Machine-learning estimates, not calculations

{"formula": "hexagonal Be (0001) grown on Nowotny–Juza LiZnP (110)", "xc": "estimated r2SCAN+rVV10", "remark": "this method failed a lab check: work of separation", "interfacial work of separation [J/m²]": 1.36}
{"formula": "I4/mmm VNi3(112) on P-3m1 HfTe2(0001)", "xc": "estimated r2SCAN+rVV10", "interfacial work of separation [J/m²]": 1.38}
{"formula": "C15 PrPt2 (100) grown on tetragonal Cu2CdSiTe4 (001)", "xc": "estimated r2SCAN+rVV10", "remark": "this method failed a lab check: work of separation", "interfacial work of separation [J/m²]": 1.71}
{"formula": "cubic ScAl3 (110) grown on NaCl-type LiI (110)", "xc": "estimated r2SCAN+rVV10", "remark": "this method failed a lab check: work of separation", "interfacial work of separation [J/m²]": 0.85}